Estimates from a network trained on simulations for real and hypothetical materials.

Within ML-r²SCAN+rVV10 with HSE06 band edges, I at the O position in monoclinic ZrO3 in P2_1/m (defect formation energy minimized over growth conditions) (remark: further charges may be stable) is found to have a formation energy (charge 0, Fermi level at VBM) of 3.81 eV.
A Pd-on-Bi antisite defect in monoclinic PdBi2PoO6 in C2 (defect formation energy minimized over growth conditions) was studied in ML-r²SCAN with HSE06 band edges (remark: further charges may be stable), where its formation energy (charge 0, Fermi level at VBM) equals 1.77 eV.
Within ML-r²SCAN+rVV10 with HSE06 band edges, F at the Se position in orthorhombic NbK3Se4 in Pnma (defect formation energy minimized over growth conditions) (remark: further charges may be stable) is found to have a formation energy (charge 0, Fermi level at VBM) of 1.60 eV.
A Li-on-Bi antisite defect in monoclinic BiLuLaLiO6 in P2_1 (defect formation energy minimized over growth conditions) was studied in ML-r²SCAN with HSE06 band edges (remark: further charges may be stable), where its formation energy (charge 0, Fermi level at VBM) equals 4.66 eV.
Within ML-r²SCAN with HSE06 band edges, the H interstitial in orthorhombic cadmium germanium nitride (CdGeN2) in Pna2_1 (defect formation energy minimized over growth conditions) (remark: further charges may be stable) is found to have a formation energy (charge 0, Fermi level at VBM) of 1.54 eV.
Within ML-r²SCAN with HSE06 band edges, the H interstitial in monoclinic aluminium niobate (AlNbO4) in C2/m (defect formation energy minimized over growth conditions) (remark: further charges may be stable) is found to have a formation energy (charge 0, Fermi level at VBM) of 1.63 eV.
Within ML-r²SCAN+rVV10 with HSE06 band edges, Cl at the S position in orthorhombic zirconium trisulphide (ZrS3) in Cmcm (defect formation energy minimized over growth conditions) (remark: further charges may be stable) is found to have a formation energy (charge 0, Fermi level at VBM) of 1.28 eV.
Mg on Ga's site in GaSeCl in Pnnm (in the growth that favours it most) was studied in ML-r²SCAN+rVV10 with HSE06 band edges (remark: further charges may be stable), where its formation energy (charge 0, Fermi level at VBM) equals 1.75 eV.
Yb on La's site in La2(CO3)3 in I213 (in the growth that favours it most) was studied in ML-r²SCAN with HSE06 band edges (remark: further charges may be stable), where its formation energy (charge 0, Fermi level at VBM) equals 0.55 eV.
Within ML-r²SCAN with HSE06 band edges, F at the S position in monoclinic La5O2NS4 in C2/m (defect formation energy minimized over growth conditions) (remark: further charges may be stable) is found to have a formation energy (charge 0, Fermi level at VBM) of 0.59 eV.
Within ML-r²SCAN with HSE06 band edges, Bi at the Ge position in monoclinic Ga2SrGe2O8 in P2_1/c (defect formation energy minimized over growth conditions) (remark: further charges may be stable) is found to have a formation energy (charge 0, Fermi level at VBM) of 2.26 eV.
A Ga-on-Al antisite defect in orthorhombic ordered Ga0.2Al0.8As in Imm2 (defect formation energy minimized over growth conditions) was studied in ML-r²SCAN with HSE06 band edges (remark: further charges may be stable), where its formation energy (charge 0, Fermi level at VBM) equals -0.02 eV.
An Al-on-O antisite defect in rhombohedral RuAl3O6 in R3 (defect formation energy minimized over growth conditions) was studied in ML-r²SCAN with HSE06 band edges (remark: further charges may be stable), where its formation energy (charge 0, Fermi level at VBM) equals 6.73 eV.
Within ML-r²SCAN+rVV10 with HSE06 band edges, interstitial Se in rhombohedral TcSeTe in R3m (defect formation energy minimized over growth conditions) (remark: further charges may be stable) is found to have a formation energy (charge 0, Fermi level at VBM) of 3.09 eV.
Within ML-r²SCAN with HSE06 band edges, the H interstitial in orthorhombic Al2Ru in Fddd (defect formation energy minimized over growth conditions) (remark: further charges may be stable) is found to have a formation energy (charge 0, Fermi level at VBM) of 2.02 eV.
Within ML-r²SCAN with HSE06 band edges, an Ag vacancy in kesterite-type ZnAg2GeSe4 (defect formation energy minimized over growth conditions) (remark: further charges may be stable) is found to have a formation energy (charge 0, Fermi level at VBM) of 0.75 eV.
Interstitial N in monoclinic C13H13NO4 in C2 (defect formation energy minimized over growth conditions) was studied in ML-r²SCAN with HSE06 band edges (remark: further charges may be stable), where its formation energy (charge 0, Fermi level at VBM) equals 3.33 eV.
Within ML-r²SCAN+rVV10 with HSE06 band edges, Y at the Cd position in cubic cadmium(II) telluride (CdTe) in F-43m (defect formation energy minimized over growth conditions) (remark: further charges may be stable) is found to have a formation energy (charge 0, Fermi level at VBM) of 1.59 eV.
Within ML-r²SCAN+rVV10 with HSE06 band edges, Br at the Se position in orthorhombic silicon(IV) selenide (SiSe2) in Ibam (defect formation energy minimized over growth conditions) (remark: further charges may be stable) is found to have a formation energy (charge 0, Fermi level at VBM) of 1.67 eV.
Mg vacancy in Cu2MgSnS4 in Pc (in the growth that favours it most) was studied in ML-r²SCAN+rVV10 with HSE06 band edges (remark: further charges may be stable), where its formation energy (charge 0, Fermi level at VBM) equals 2.18 eV.
N at the P position in monoclinic SrP3 in C2/m (defect formation energy minimized over growth conditions) was studied in ML-r²SCAN with HSE06 band edges (remark: further charges may be stable), where its formation energy (charge 0, Fermi level at VBM) equals 1.50 eV.
Mg on Cu's site in Cu3PSe4 in I-42m (in the growth that favours it most) was studied in ML-r²SCAN with HSE06 band edges (remark: further charges may be stable), where its formation energy (charge 0, Fermi level at VBM) equals 1.36 eV.
A S vacancy in tetragonal GaCd2LiS4 in I-42m (defect formation energy minimized over growth conditions) was studied in ML-r²SCAN with HSE06 band edges (remark: further charges may be stable), where its formation energy (charge 0, Fermi level at VBM) equals 1.64 eV.
Within ML-r²SCAN with HSE06 band edges, an Y-on-Ga antisite defect in rhombohedral GaYO3 in R-3c (defect formation energy minimized over growth conditions) (remark: further charges may be stable) is found to have a formation energy (charge 0, Fermi level at VBM) of 1.96 eV.
Br at the S position in triclinic In6As2Se5S in P1 (defect formation energy minimized over growth conditions) was studied in ML-r²SCAN+rVV10 with HSE06 band edges (remark: further charges may be stable), where its formation energy (charge 0, Fermi level at VBM) equals 0.75 eV.
Within ML-r²SCAN+rVV10 with HSE06 band edges, Bi vacancy in YBiTe3 in P21/m (in the growth that favours it most) (remark: further charges may be stable) is found to have a formation energy (charge 0, Fermi level at VBM) of 1.67 eV.
A substitutional As impurity in orthorhombic elemental phosphorus (P) in Cmce (defect formation energy minimized over growth conditions) was studied in ML-r²SCAN+rVV10 with HSE06 band edges (remark: further charges may be stable), where its formation energy (charge 0, Fermi level at VBM) equals 0.12 eV.
Within ML-r²SCAN with HSE06 band edges, C vacancy in C10H16O2 in Cc (in the growth that favours it most) (remark: further charges may be stable) is found to have a formation energy (charge 0, Fermi level at VBM) of 1.71 eV.
Within ML-r²SCAN with HSE06 band edges, interstitial H in CuScO2 in P63/mmc (in the growth that favours it most) (remark: further charges may be stable) is found to have a formation energy (charge 0, Fermi level at VBM) of 1.77 eV.
Within ML-r²SCAN with HSE06 band edges, the H interstitial in monoclinic InCuSeS in Cc (defect formation energy minimized over growth conditions) (remark: further charges may be stable) is found to have a formation energy (charge 0, Fermi level at VBM) of 1.84 eV.
Within ML-r²SCAN+rVV10 with HSE06 band edges, a Mg-on-Cd antisite defect in monoclinic CdMg2Te3 in Cc (defect formation energy minimized over growth conditions) (remark: further charges may be stable) is found to have a formation energy (charge 0, Fermi level at VBM) of 0.01 eV.
Within ML-r²SCAN with HSE06 band edges, interstitial Li in BaO in Fm-3m (in the growth that favours it most) (remark: further charges may be stable) is found to have a formation energy (charge 0, Fermi level at VBM) of 1.52 eV.